Estimates, from a fitted model

For each compound: ML-estimated static dielectric constant ε(0); ML-estimated Debye temperature [K]; ML-estimated formation enthalpy [eV/atom]; ML-estimated highest zone-center phonon frequency [cm-1]
NaAgWO4 = 8.6 230 -1.8 900
cubic Li$_{0.072}$Na$_{0.528}$Sr$_{0.32}$Nb$_{0.68}$Ti$_{0.4}$O$_{3}$ (Pm-3m) = 116 519 -3.0 890
K2Dy2In2Se4O15 = 9.9 285 -2.0 830
RbVSiO$_{5}$ = 10.5 435 -2.7 1100
KPCS = 7.4 197 -0.35 1600
Te$_{0.95}$Se$_{0.05}$ = 42.9 152 -0.02 160
trigonal Ca$_{4}$Ta$_{2}$O$_{9}$ (P-3c1) = 14.1 457 -3.4 790
KNbB$_{2}$O$_{6}$ = 11.5 418 -2.7 1300
Ba$_{1.94}$Sr$_{0.06}$TbNbCe$_{0.018}$O$_{6.04}$ = 41.1 419 -3.4 810
Ca$_{3}$Eu$_{2}$Fe$_{6}$O$_{15}$ = 24.5 481 -2.5 680
Li$_{4}$NbH$_{3}$O$_{6}$ = 9.2 490 -2.1 2400
orthorhombic HoYbO$_{3}$ (Pnma) = 20.9 401 -3.8 620
KTa(PO$_{4}$)$_{2}$ = 11.4 343 -2.7 1200
Cs$_{2}$NiF$_{4}$ = 6.4 225 -2.7 470
NaGaSi = 19.6 305 -0.15 350
Na2Al2Sb2O7 = 8.3 341 -2.4 830